# Output of a DFT surrogate

formula & functional & remark & work of separation [J m⁻²] \\
\hline
Al$_{2}$Si$_{4}$Te$_{11}$ bilayer & ML-r²SCAN+rVV10 & this method failed a lab check & 0.259 \\